Task: estimate the ML-HSE06+SOC result for the Zn₀.₈₇₅Mg₀.₁₂₅S₀.₀₆₂₅Te₀.₉₃₇₅/GaAsSb (Sb content 56.25%) interface, pseudomorphic on GaSb(001) (remark: this method failed a lab check).
Answer: electron barrier from the first layer into the second -0.93 eV

Task: estimate the ML-r²SCAN+rVV10 result for Si₃SnTe₄ (R3m).
Answer: mean lattice thermal conductivity with one isotope of each element at 300 K by the Boltzmann equation in r2SCAN 2.21 W/(m K)

Q: What does ML-r²SCAN with HSE06 band edges give for a V_Li center in Li₂PtO₂ (Immm) (remark: further charges may be stable)?
A: The transition level above valence band (0/-1) is 0.80 eV.

Task: estimate the ML-RPBE result for the (210) surface of ZrCuIn (F-43m).
Answer: adsorption energy of H by RPBE -0.76 eV

Q: What does ML-HSE give for NdAg₃Fe₄O₁₂ (Im3̄) (remark: 4f levels left out)?
A: The predicted band gap is 2.09 eV.

Q: What does ML-r²SCAN+rVV10 give for Ta-Si-Te-In glass (29 at.% Si, 19 at.% Te and 17 at.% In, balance Ta) (remark: a learned potential made the glass)?
A: The Young's modulus is 71 GPa.

Q: What does ML-r²SCAN+rVV10 give for P63mc GaN(10-10) on Pna21 MgSiN2(010) (remark: this method failed a lab check)?
A: The work of separation is 3.62 J/m².

Task: estimate the ML-r²SCAN result for a (100)-oriented surface of CuAlSiTe₄ (I4̄).
Answer: adsorption energy of H by r2SCAN 0.15 eV

Q: What does ML-r²SCAN give for the crystalline NbAlN₂–a-HfSiO₄ interface, with 4.5 interfacial O atoms per nm² (remark: a learned potential made the glass)?
A: The unrelaxed work of separation is 3.58 J/m².

Task: estimate the ML-HSE06+D3 result for MgB2Se2 (R-3m).
Answer: formation energy -0.46 eV/atom

Q: What does ML-r²SCAN+rVV10 give for Rb₃Nb₆SBr₁₇ (C2/c)?
A: The hole mass is 5.9 m_e.

Q: What does ML-r²SCAN give for ZrMnRh₄Pt₂ (P4/mmm)?
A: The formation energy is -0.59 eV/atom.

Task: estimate the ML-r²SCAN+rVV10 result for a film of cubic boron arsenide (110) on palmierite-type barium orthovanadate (011̄2) (remark: this method failed a lab check).
Answer: work of separation 0.83 J/m²

Q: What does ML-r²SCAN+rVV10 give for a film of WC-type molybdenum phosphide (101̄0) on tetragonal InGaAs₂(112) [zincblende (110)] (remark: this method failed a lab check)?
A: The work of separation is 1.00 J/m².

Q: What does ML-r²SCAN give for a (001)-oriented surface of LaNiSiP (P4/nmm)?
A: The work function is 3.87 eV.

Task: estimate the ML-r²SCAN result for Ni8IrPt2 (P-1).
Answer: predicted band gap 0.00 eV